ML-r2SCAN+rVV10 gives Au(111) on Y2Si2O7(111) (thortveitite structure) (remark: this method failed a lab check) a work of separation of 0.64 J/m².
ML-DFT (r2SCAN) predicts that Ag7CeS6 [I4/mmm, #139] has an estimated band gap of 0.00 eV.